Q: What does ML-HSE06 + spin-orbit coupling give for AlAs0.1875P0.8125/AlAs on InP(001) (remark: this method failed a lab check)?
A: The ΔEc (AlAs relative to AlAs0.1875P0.8125) is 0.3 eV.

Q: What does ML-r²SCAN+rVV10 give for InTiPSe5 (C2/m, no. 12)?
A: The shear modulus is 12 GPa.

Q: What does ML-r2SCAN meta-GGA give for a dilute Sn impurity in yttrium (Y) (Fm-3m, no. 225)?
A: The heat of solution with respect to the pure elemental solute is -1.8 eV.

Q: What does ML-r2SCAN meta-GGA give for MDH (Mg(OH)2) (P21/c, no. 14)?
A: The hole effective mass mp* is 4 m_e.

Task: estimate the ML-r2SCAN meta-GGA result for a dilute Bi solute in Zr (Im-3m).
Answer: heat of solution with respect to the pure elemental solute -1.1 eV

Task: estimate the ML-r2SCAN meta-GGA result for FeCoIrPt (P4/mmm, no. 123).
Answer: shear modulus 116 GPa

Q: What does ML-r2SCAN meta-GGA give for Li2YLaS4 (P2/m, no. 10)?
A: The CBM effective mass is 0.6 m_e.

Task: estimate the ML-r2SCAN meta-GGA result for the Rb2PtC2(10-11) surface (P-3m1, no. 164).
Answer: surface energy per unit area 0.3 J/m2